Estimated by a model fitted to DFT

Calculations on the orthorhombic ZrSi(010)/orthorhombic Nb3B4(001) interface with surrogate r2SCAN+rVV10 yield an ideal work of separation (W_sep) of 3.76 J/m^2.